Output of a DFT surrogate for known or invented materials:

As1 Ba1 Bi1 In2 Mn2 (P4mm, no. 99) was studied in ML-r2SCAN+rVV10, where its sunlight absorbed by an opaque piece equals 50.9 %.
Ag1 Ir2 La3 Zn3 (P-62m, no. 189) was studied in ML-r²SCAN, where its sunlight absorbed by an opaque piece equals 37.9 %.
Au3 In2 Pd2 (C2/m, no. 12) was studied in ML-r²SCAN, where its sunlight absorbed by an opaque piece equals 27.4 %.
Within ML-r²SCAN, La4 Ni5 Pd5 Sr6 (Immm, no. 71) is found to have a sunlight absorbed by an opaque piece of 45.5 %.